Machine-learning estimates, not calculations

Formula  Symmetry  System  Functional  Binding energy E_b for neutral pair from neutral constituents (positive means attraction) [eV]
ceria (CeO2)  No. 225  nitrogen at an interstitial site next to copper at an interstitial site  ML-HSE06  1.95